Estimated by a model fitted to DFT

With ML-r²SCAN+rVV10, we obtain for a film of TaMoN(001) on RuO2(100) a work of separation of 2.8 J/m².

With ML-r²SCAN+rVV10, we obtain for a film of MoSi2(001) on BaF2(110) (remark: this method failed a lab check: work of separation) a work of separation of 0.7 J/m².

With ML-r²SCAN+rVV10, we obtain for a film of rhombohedral Al2O3(0001) on AgBr(110) a work of separation of 1 J/m².

With ML-r²SCAN+rVV10, we obtain for a film of Rh(111) on RuB2(100) a work of separation of 4.65 J/m².

Calculations on a film of PdGa(100) on BaGeF6(01-12) with ML-r²SCAN+rVV10 (remark: this method failed a lab check: work of separation) yield a work of separation of 0.44 J/m².

With ML-r²SCAN+rVV10, we obtain for a film of RbIO3(11-20) on BaBiO3(10-1) a work of separation of 0.83 J/m².

With ML-r²SCAN+rVV10, we obtain for a film of ThN(100) on Sr(0001) a work of separation of 1.02 J/m².

With ML-r²SCAN+rVV10, we obtain for a film of TbHg(111) on CaAl4O7(100) (remark: this method failed a lab check: work of separation) a work of separation of 1.76 J/m².

Calculations on a film of Pd(111) on KBiS2(11-20) with ML-r²SCAN+rVV10 (remark: this method failed a lab check: work of separation) yield a work of separation of 1.48 J/m².

With ML-r²SCAN+rVV10, we obtain for a film of Rh(100) on hexagonal Si3N4(10-10) (remark: this method failed a lab check: work of separation) a work of separation of 3.06 J/m².

Calculations on Fd-3m TiW(110) [bcc (110)] on F-43m InSb(100) with ML-r²SCAN+rVV10 (remark: this method failed a lab check: work of separation) yield a work of separation of 2.32 J/m².

Calculations on a film of Ti5Te4(110) on PdSi(011) with ML-r²SCAN+rVV10 yield a work of separation of 1.13 J/m².

With ML-r²SCAN+rVV10, we obtain for a film of ZrTe2(0001) on CaCd2Sb2(0001) (remark: this method failed a lab check: work of separation) a work of separation of 0.43 J/m².

With ML-r²SCAN+rVV10, we obtain for a film of Ag3Sn(001) on Os(10-11) a work of separation of 3.52 J/m².

Calculations on a film of Ti2O(0001) on YRh2(111) with ML-r²SCAN+rVV10 yield a work of separation of 3.93 J/m².

Calculations on a film of SrZnF4(001) on NaCl(100) with ML-r²SCAN+rVV10 yield a work of separation of 0.69 J/m².